ML-DFT-r2SCAN gives AlNiMgLa (space group No. 38) a shear elastic modulus of 32.0 GPa. ML-r2SCAN+rVV10 gives AlSc3Si2 (space group No. 63) a shear elastic modulus of 69 GPa. ML-r2SCAN+rVV10 gives Rh3Mo2Cu3P6 (space group No. 217) a shear elastic modulus of 58 GPa. ML-DFT-r2SCAN gives K2Au3Si4O8 (space group P6/mmm) a shear elastic modulus of 26.6 GPa.